Read every value below as a machine-learned estimate of what the stated method would give, not as a calculation or measurement. Some random noise has been added.

Density functional theory with ML-HSE06 puts the association energy (energy released on pairing, with all species neutral) for Fe at a site normally held by Ga and the O interstitial side by side in crystalline InGaZnO4, with Ga and Zn ordered in rows at about 0.0 eV.
For zinc-blende InP containing the Co_In substitutional defect and one Nb atom in place of a host In atom as nearest neighbours, we find the ML-HSE06 neutral-state binding energy to be about 0.78 eV.
If ML-HSE06 is used for the nearest-neighbour configuration of the C interstitial and Bi substituting for O in TiO2 (P42/mnm) (remark: all defects neutral), the resulting binding energy is about -0.2 eV.
Based on ML-HSE06, the pair dissociation energy (energy needed to split the neutral pair into isolated neutral defects) for S on the O sublattice immediately neighbouring substitutional Zn on the Sc site in Sc2O3 is estimated at about 1.2 eV.
Evaluating the defect binding energy (pair and separate parts all uncharged, positive means bound) for the nearest-neighbour configuration of H on the O sublattice and one F atom in an interstitial position in wurtzite BeO with ML-HSE06 gives 4.4 eV.
Our ML-HSE06 estimate of the complex binding energy (sum of the two neutral formation energies minus that of the neutral pair) for the nearest-neighbour configuration of the Se-on-O substitution and the Ti_i defect in bixbyite Sc2O3 is 0.1 eV.
As for a single Te atom replacing S immediately neighbouring Mg at a site normally held by Mo in MoS2 (P63/mmc), the neutral complex binding energy with ML-HSE06 comes out at 0.0 eV.
Using ML-HSE06, we find that the binding energy (drop in energy from two distant neutral defects to one neutral pair) for H occupying one N site and the As_N substitutional defect side by side in Si3N4 is 1.2 eV.
